Estimates, from a fitted model

For each compound: ML-estimated volume per atom [Å³]; ML-estimated formation enthalpy per atom [eV/atom]; ML-estimated Debye temperature [K]; ML-estimated polycrystalline bulk modulus [gigapascals]
TbBi1.96Er0.04IO4: 18.3 -2.06 256 74
Rb6Na8Fe4Si2O17: 15.3 -2.05 351 58
CuBiMo2O8 (C2/c, No. 15): 12.9 -1.66 328 88
Fe4GeC13O13: 15.6 -0.77 348 34.0
C10ITeF4: 16.0 -0.26 181 10.8
EuTiBi: 28 -0.67 172 40.7
LuIr1.84Co0.16: 17.0 -0.68 265 224
FeSbSn2S5: 22 -0.47 247 40.8
RbMg13: 26 0.01 353 30.1
Ba13Si6Cd8As22: 28 -0.81 223 43.7
BaTi2Ge3PbO12: 13.5 -2.47 392 95
BaH2MnO8V2 (P21/c, No. 14): 12.3 -2.32 364 58
EuGe2Ag2: 21 -0.38 230 69
Ba5Er8Mg4O21: 14.1 -3.53 395 127
TaC4: 9.0 -0.09 690 263
Ba3Si2Y6Se16: 26 -1.87 233 51